Q: What does ML-r2SCAN+rVV10 give for Ag27Al11Te62 glass (remark: a learned potential made the glass)?
A: The Young's modulus is 33.4 GPa.

Q: What does ML-r2SCAN+rVV10 give for 66.7In2O3-21.7SiO2-11.7WO3 glass (mol%) (remark: a learned potential made the glass)?
A: The Young's modulus is 96 GPa.

Q: What does ML-r2SCAN give for Co32Ni41N16B11 glass (remark: a learned potential made the glass; the modulus is about 15% above a fully relaxed glass's)?
A: The Young's modulus is 138 GPa.

Q: What does ML-r2SCAN+rVV10 give for Ge28As34Se38 glass (remark: a learned potential made the glass)?
A: The Young's modulus is 25.7 GPa.

Task: estimate the ML-r2SCAN+rVV10 result for 76.2HfO2-18ZrO2-5.8Al2O3 glass (mol%) (remark: a learned potential made the glass).
Answer: Young's modulus 150 GPa

Task: estimate the ML-r2SCAN+rVV10 result for Si26S48Se19Te7 glass (remark: a learned potential made the glass).
Answer: Young's modulus 11.9 GPa

Task: estimate the ML-r2SCAN+rVV10 result for 85.1ZnO-14.9Ga2O3 glass (mol%) (remark: a learned potential made the glass).
Answer: Young's modulus 91 GPa

Q: What does ML-r2SCAN+rVV10 give for C33N41Si26 glass (mass density 2.604 g cm⁻³) (remark: a learned potential made the glass)?
A: The Young's modulus is 209 GPa.

Task: estimate the ML-r2SCAN+rVV10 result for Ge31Sb20Te25Se24 glass (remark: a learned potential made the glass).
Answer: Young's modulus 26.0 GPa

Q: What does ML-r2SCAN+rVV10 give for C29N41Si30 glass (mass density 3.053 g cm⁻³) (remark: a learned potential made the glass)?
A: The Young's modulus is 287 GPa.

Task: estimate the ML-r2SCAN+rVV10 result for B68H32 glass (mass density 2.836 g cm⁻³) (remark: a learned potential made the glass).
Answer: Young's modulus 523 GPa

Task: estimate the ML-r2SCAN+rVV10 result for 54Al2O3-46Nb2O5 glass (mol%) (remark: a learned potential made the glass).
Answer: Young's modulus 107 GPa

Q: What does ML-r2SCAN+rVV10 give for Al0.57Ga0.43O1.036N0.309 glass (remark: a learned potential made the glass)?
A: The Young's modulus is 151 GPa.

Q: What does ML-r2SCAN+rVV10 give for Al0.9La0.1O1.091N0.273 glass (remark: a learned potential made the glass)?
A: The Young's modulus is 153 GPa.

Task: estimate the ML-r2SCAN result for amorphous Fe64Co14Ta18W4 (remark: a learned potential made the glass; the modulus is about 15% above a fully relaxed glass's).
Answer: Young's modulus 158 GPa

Q: What does ML-r2SCAN+rVV10 give for Te32Ge21Se47 glass (remark: a learned potential made the glass)?
A: The Young's modulus is 16.0 GPa.

Task: estimate the ML-r2SCAN+rVV10 result for 90.1SiO2-6.6P2O5-3.3B2O3 glass (mol%) (remark: a learned potential made the glass).
Answer: Young's modulus 60 GPa

Q: What does ML-r2SCAN give for amorphous Co88Cu12 (remark: a learned potential made the glass; the modulus is about 15% above a fully relaxed glass's)?
A: The Young's modulus is 148 GPa.

Q: What does ML-r2SCAN+rVV10 give for 57WO3-27SiO2-16SnO2 glass (mol%) (remark: a learned potential made the glass)?
A: The Young's modulus is 44.4 GPa.

Q: What does ML-r2SCAN+rVV10 give for Si45N45C10 glass (mass density 2.630 g cm⁻³) (remark: a learned potential made the glass)?
A: The Young's modulus is 219 GPa.

Q: What does ML-r2SCAN+rVV10 give for 53.9TiO2-27GeO2-12.4Bi2O3-6.7SiO2 glass (mol%) (remark: a learned potential made the glass)?
A: The Young's modulus is 79 GPa.

Task: estimate the ML-r2SCAN+rVV10 result for 59.5SiO2-13.1K2O-21.4TiO2-6In2O3 glass (mol%) (remark: a learned potential made the glass).
Answer: Young's modulus 51.7 GPa

Task: estimate the ML-r2SCAN+rVV10 result for 63Bi2O3-22.2Al2O3-14.8SiO2 glass (mol%) (remark: a learned potential made the glass).
Answer: Young's modulus 55 GPa

Task: estimate the ML-r2SCAN+rVV10 result for Sb24Ge30Te46 glass (remark: a learned potential made the glass).
Answer: Young's modulus 27.1 GPa

Q: What does ML-r2SCAN+rVV10 give for Y58S26Se16 glass (remark: a learned potential made the glass)?
A: The Young's modulus is 68 GPa.

Task: estimate the ML-r2SCAN result for non-crystalline Ni71B16P9Si4 (remark: a learned potential made the glass; the modulus is about 15% above a fully relaxed glass's).
Answer: Young's modulus 132 GPa

Q: What does ML-r2SCAN+rVV10 give for amorphous Ge24Te30Se46 (remark: a learned potential made the glass)?
A: The Young's modulus is 16.2 GPa.

Task: estimate the ML-r2SCAN result for non-crystalline Mo36W38Ir13B13 (remark: a learned potential made the glass; the modulus is about 15% above a fully relaxed glass's).
Answer: Young's modulus 218 GPa

Task: estimate the ML-r2SCAN+rVV10 result for 85.1TiO2-14.9Nb2O5 glass (mol%) (remark: a learned potential made the glass).
Answer: Young's modulus 108 GPa

Task: estimate the ML-r2SCAN+rVV10 result for 80.7SnO2-6.1Al2O3-4.4Ga2O3-8.8ZnO glass (mol%) (remark: a learned potential made the glass).
Answer: Young's modulus 131 GPa

Task: estimate the ML-r2SCAN result for non-crystalline Co61B33W6 (remark: a learned potential made the glass; the modulus is about 15% above a fully relaxed glass's).
Answer: Young's modulus 220 GPa

Q: What does ML-r2SCAN+rVV10 give for As21Al35S18Se26 glass (remark: a learned potential made the glass)?
A: The Young's modulus is 41.5 GPa.